Estimates for ideal, clean interfaces

Task: estimate the ML-predicted r2SCAN+rVV10 result for GeSb2Te4(0001) covered by Si(111).
Answer: W_sep 1 J/m²

Task: estimate the ML-predicted r2SCAN+rVV10 result for LaGaO3(001) covered by Yb(100) (remark: this method failed a lab check: work of separation).
Answer: W_sep 1.8 J/m²

Task: estimate the ML-predicted r2SCAN+rVV10 result for Li2S(111) covered by VH2(111) (remark: this method failed a lab check: work of separation).
Answer: W_sep 0.4 J/m²

Task: estimate the ML-predicted r2SCAN+rVV10 result for RuGa2(111) covered by Ti3InN(100) (remark: this method failed a lab check: work of separation).
Answer: W_sep 2.7 J/m²